Surrogate-model predictions for real and hypothetical materials (not first-principles results).

Within ML-HSE06 + SOC, In0.5Al0.0625Ga0.4375As/In0.8125Ga0.1875As0.5P0.5 on InP(001) (remark: this method failed a lab check) is found to have a band offset VBM(In₀.₅Al₀.₀₆₂₅Ga₀.₄₃₇₅As) − VBM(In₀.₈₁₂₅Ga₀.₁₈₇₅As₀.₅P₀.₅) of 0.15 eV.
Within ML-HSE06 + SOC, the junction between Ga₀.₈₇₅In₀.₁₂₅As and In₀.₃₁₂₅Al₀.₆₈₇₅As₀.₇₅Sb₀.₂₅ grown on ZnTe(001) (remark: this method failed a lab check) is found to have a band offset VBM(In₀.₁₂₅Ga₀.₈₇₅As) − VBM(In₀.₃₁₂₅Al₀.₆₈₇₅As₀.₇₅Sb₀.₂₅) of 0.25 eV.